Output of a DFT surrogate for possibly hypothetical materials (not calculations):

When CaSm2Te4 (Immm) is calculated with ML-r2SCAN, the K$_0$ is 36.8 GPa.

We ran ML-r²SCAN+U on tetragonal LiFe(HVS$_3$)$_2$ (I$\bar{4}$2d, no. 122) and found that its K$_0$ is 28.7 GPa.

We ran ML-r2SCAN on trigonal Mg$_2$Ag$_3$SbWO$_9$ (P3m1, no. 156) and found that its K$_0$ is 132 GPa.

When triclinic NpInBi$_5$Sb$_2$Au$_2$ (P$\bar{1}$, no. 2) is calculated with ML-r²SCAN+rVV10, the K$_0$ is 55 GPa.

When tetragonal Y$_2$Ag$_2$O$_2$TeS (P4mm, no. 99) is calculated with ML-r2SCAN, the K$_0$ is 83 GPa.

We ran ML-r2SCAN on Y2Cu3IrSi4 (P-4m2) and found that its K$_0$ is 139 GPa.

When monoclinic HgAu$_2$O$_4$ (P2$_1$/c, no. 14) is calculated with ML-r²SCAN+U, the K$_0$ is 83 GPa.

When tetragonal ScFeRh$_4$Pd$_2$ (P4/mmm, no. 123) is calculated with ML-r2SCAN, the K$_0$ is 200 GPa.

When K2Au3Te3 (P-62m) is calculated with ML-r2SCAN, the K$_0$ is 27.5 GPa.

We ran ML-r2SCAN on Y10Sn3In3 (P-62m) and found that its K$_0$ is 62 GPa.

We ran ML-r2SCAN on tetragonal RbCuTiS$_4$ (I$\bar{4}$, no. 82) and found that its K$_0$ is 17.4 GPa.

We ran ML-r2SCAN on trigonal Cs$_6$CaV$_2$O$_8$Te (P$\bar{3}$m1, no. 164) and found that its K$_0$ is 26.3 GPa.

When monoclinic Ti$_3$Se$_4$As$_2$ (C2/m, no. 12) is calculated with ML-r²SCAN+rVV10, the K$_0$ is 68 GPa.

We ran ML-r2SCAN on tetragonal Sn$_2$Co$_2$Ge$_7$ (I4/mmm, no. 139) and found that its K$_0$ is 92 GPa.

We ran ML-r2SCAN on CsTaN2 (Cmce) and found that its K$_0$ is 41.4 GPa.

When hexagonal ZnScBO$_4$ (P$\bar{6}$c2, no. 188) is calculated with ML-r2SCAN, the K$_0$ is 173 GPa.